SiGe(110)/Ba2OTe(001) interface, coincidence cell 2 by ML-r2SCAN+rVV10 (remark: this method failed a lab check) -> work of separation 0.41 J/m²
Ba9Sc3Zn6Cu2Ru [P-62m, no. 189] by ML-r2SCAN+rVV10 -> plasma frequency 1.88 eV
melt-quenched amorphous Si31.8Y6.1O41N21.1 by ML-r2SCAN+rVV10 (remark: a learned potential made the glass) -> density 3.09 g/cm³
Ca2BiSbSe6 [R3, no. 146] by ML-hybrid DFT (HSE06) -> electronic permittivity 9.5
amorphous Fe59Zr21Co20 by ML-DFT (r2SCAN) (remark: a learned potential made the glass) -> density 7.62 g/cm³
CuAuB2Se4 [I-4, no. 82], B–Au antisite pair, charge: 0 by ML-DFT (r2SCAN) -> energy to exchange two nearby atoms 1.66 eV
BiAl7N8 [Cm, no. 8] by ML-DFT (r2SCAN) -> bulk modulus 182 GPa
Zr2Ga on O-terminated diamond(100) by ML-r2SCAN with HSE06 band edges (remark: this method failed a lab check) -> electron barrier 3.10 eV